ZrTiS4 in P-1, Ho on Zr's site by ML-r2SCAN with HSE06 band edges (remark: further charges may be stable; 4f levels left out) → (+/0) level relative to the valence band maximum 0.09 eV
Na4TiO4 in P-1, #2, Nb(Ti) by ML-DD-RSH-CAM (remark: further charges may be stable) → (+/0) level relative to the valence band maximum 6.12 eV
K8Te7PdPt8 in P21/c, #14, V(Te) by ML-r2SCAN with HSE06 band edges (remark: further charges may be stable) → (+/0) level relative to the valence band maximum 0.30 eV
ScVO4 in Cmcm, #63, H(i) by ML-r2SCAN with HSE06 band edges (remark: further charges may be stable) → (+/0) level relative to the valence band maximum 3.36 eV
Hf2RhIrAs2 in Pm, #6, Te(As) by ML-DFT-HSE06 (remark: further charges may be stable) → (+/0) level relative to the valence band maximum 0.54 eV
Sr6Sb2AsP in P21/c, #14, V(Sb) by ML-DFT-HSE06 (remark: further charges may be stable) → (+/0) level relative to the valence band maximum 1.53 eV
Sr2TaN3 in C2/c, #15, V(N) by ML-DD-RSH-CAM (remark: further charges may be stable) → (+/0) level relative to the valence band maximum 3.03 eV
AgCd2AlTe4 in I-42m, #121, Ti(Al) by ML-DD-RSH-CAM (remark: further charges may be stable) → (+/0) level relative to the valence band maximum 0.39 eV
HfO3 in P21/m, F on O's site by ML-r2SCAN+rVV10 with HSE06 band edges (remark: further charges may be stable) → (+/0) level relative to the valence band maximum 1.88 eV
Al2GeSe in I-42d, #122, Si(Al) by ML-r2SCAN with HSE06 band edges (remark: further charges may be stable) → (+/0) level relative to the valence band maximum 1.56 eV
Cu2CdGeTe2S2 in C2, interstitial H by ML-r2SCAN with HSE06 band edges (remark: further charges may be stable) → (+/0) level relative to the valence band maximum 0.89 eV
BaZnTe2O7 in Ama2, #40, N(O) by ML-r2SCAN with HSE06 band edges (remark: further charges may be stable) → (+/0) level relative to the valence band maximum 1.56 eV